Provenance: each value below was estimated by a machine-learned model emulating the named method, and none was calculated or measured. Some random noise has been added.

Note on a single Hf vacancy and Ni at a site normally held by Hf on neighbouring sites in polar orthorhombic HfO2: pair binding energy (energy of the isolated neutral defects minus that of the neutral pair) with ML-HSE06 is about 0.5 eV.
Q: What is the ML-r2SCAN interfacial segregation energy (energy at the preferred interface site, taking the semiconductor interior as zero) for a substitutional P atom at the interface between Hf3Si2 and Ge(111) (remark: an idealized interface)? A: -1.66 eV.
ML-HSE06 predicts the binding energy (neutral pair relative to its separate neutral parts, positive if bound) for Ge (Fd-3m) containing a single Mn interstitial and an extra Au atom between lattice sites as nearest neighbours to be 1.4 eV.
With the ML-r2SCAN functional, the relaxed separation work for Al3Sc(111) on anti-CdI2-type Ta2C(01-11) with 2.3e14 atoms/cm² of Al where the two meet (remark: not checked against measurements) works out to 2.6 J/m2.
At the ML-HSE06 level, the neutral binding energy (referenced to the two isolated neutral defects, positive if pairing is favoured) for a defect pair in zinc-blende CdTe with substitutional Zn on the Cd site next to In on the Cd sublattice is 0.37 eV.
The interface segregation energy (referenced to the dopant inside the semiconductor, negative if the best interface site attracts it) that ML-r2SCAN assigns to the Au_i defect at the Si(110) face beneath a layer of Cu3Se2 (remark: an idealized interface) is about -2.5 eV.
Note that the ML-r2SCAN interfacial dopant segregation energy for interstitial vanadium at the interface between alpha-FeSi2 (tetragonal) and Ge(001) (remark: an idealized interface) is -3.8 eV.
We consider an extra Ag atom between lattice sites where HfGe (FeB type) meets Ge(110) (remark: an idealized interface), for which the ML-r2SCAN best-site segregation energy (interface minus semiconductor interior) is about -1.8 eV.
Applied to a defect pair in BN (P63/mmc) with Sc at an interstitial site next to a vacant B site (remark: all defects neutral), ML-HSE06 gives the defect-defect binding energy as 9.7 eV.
The total binding energy that ML-HSE06 assigns to the dopant-decorated vacancy SnGe3V in Si (Fd-3m) (remark: all defects neutral) is 2.44 eV.
Result for the dopant-decorated vacancy BBeV in Ge, ML-HSE06 level, total complex binding energy (summed formation energies of the neutral constituents minus that of the neutral cluster): 0.7 eV.
The interface segregation energy obtained with ML-r2SCAN for Sc at an interstitial site at the plane of contact between amorphous ErLaO3 and Si(001) (remark: an idealized interface; a learned potential made the glass) is about -5.6 eV.
The relaxed work of separation obtained with ML-r2SCAN+rVV10 for Cu(111) deposited over 3.2 atoms/nm² of C on Si-ended X1 oxyorthosilicate-type La2SiO5(010) (remark: this method failed a lab check: a work of adhesion's change between two substrates) is 0.77 J/m2.
With exchange and correlation described by ML-r2SCAN, the interfacial segregation energy for the RhGa/Si(111) heterointerface hosting a substitutional Te atom (remark: an idealized interface) is -2.0 eV.
